ML estimates for known or invented materials:

formula, space group, functional, result
La2Cu2O2SeS, No. 1, ML-DFT-r2SCAN, conduction-band effective mass 0.58 m₀
GaO, I4/mmm, ML-DFT-r2SCAN, shear modulus 46.6 GPa